## IrTa$_2$O$_7$ (space group C2/c, #15)
ML-r²SCAN+rVV10 results
lowest energy among non-FM spin configurations, referenced to FM: -5 meV per magnetic atom

## Li$_6$O(AsO$_4$)I (space group F$\bar{4}$3m, #216)
ML-r2SCAN results
estimated slope of the minimum direct gap vs. ln(V/V$_0$): -4.74 eV

## BaLa4In2MoO13 (space group P21/c)
ML-r2SCAN results
dimensionless Fröhlich coupling strength for electrons: 6.7

## W3PtAlN (space group P213)
ML-r2SCAN results
E$_{coh}$: 6.71 eV/atom

## La$_{14}$Al$_3$Ge$_3$ (space group P6$_3$mc, #186)
ML-r2SCAN results
remark: probably metallic, and in good metals electrons carry most of the heat
κ$_{ph}$,min: 0.372 W/m-K

## AgGa$_5$Te$_8$ (space group P$\bar{4}$2m, #111)
ML-r²SCAN+rVV10 results
estimated slope of the minimum direct gap vs. ln(V/V$_0$): -0.97 eV

## Pt$_5$Fe$_6$ (space group Immm, #71)
ML-r2SCAN results
DFT+SOC formation energy: -0.24 eV/atom

## Sc$_3$RhB$_2$ (space group Pnma, #62)
ML-r2SCAN results
ε″ (interband, 2 eV): 18.0

## BaRaMgWO$_6$ (space group F$\bar{4}$3m, #216)
ML-r2SCAN results
largest energy harvesting figure of merit e$_{31}$,f²/ε: 0.74 GPa

## Ru2NNa8 (space group C2/m)
ML-r²SCAN+rVV10 results
E$_{coh}$ (SOC): 2.37 eV/atom

## RhPdCuAl$_5$ (space group Imm2, #44)
ML-r2SCAN results
bulk resistivity × electron mean free path: 13.2 ×10⁻¹⁶ Ω m²

## SrZrV2O8 (space group P-3m1)
ML-r2SCAN results
E$_{coh}$: 6.36 eV/atom

## Ru$_2$GeP (space group P2$_1$/c, #14)
ML-PBEsol results
lowest energy among non-FM spin configurations, referenced to FM: -2 meV per magnetic atom

## Y2Rh3Ga5 (space group Ibam)
ML-r2SCAN results
bulk resistivity times mean free path along the axis where the product is largest: 37.4 ×10⁻¹⁶ Ω m²

## RbInGeSe3 (space group Cmcm)
ML-r²SCAN with spin–orbit coupling results
spin splitting ΔE$_{VB}$: 0.00 meV

## Zr15NiSi16 (space group Cm)
ML-r2SCAN results
remark: probably metallic, and in good metals electrons carry most of the heat
κ$_{ph}$,min: 1.26 W/m-K